# Estimates from a network trained on simulations for real and hypothetical materials (not simulated directly)

Na2BaCl4 (space group No. 123), evaluated at temperature T = 300 K | ML-r2SCAN+rVV10 | phonon frequency below which 90% of the heat is carried: 135 1/cm
CoPd2ZrO6 (space group No. 1) | ML-r²SCAN | cell volume per atom: 11.2 Å3/atom
CsTlOsCl6 (space group C2) | ML-r2SCAN+rVV10 | formation energy per atom including spin-orbit coupling: -1.15 eV/atom
BaAg2PdF6 (space group No. 12) | ML-r2SCAN+SOC | valence-band spin-splitting constant: 0.0000 eV Å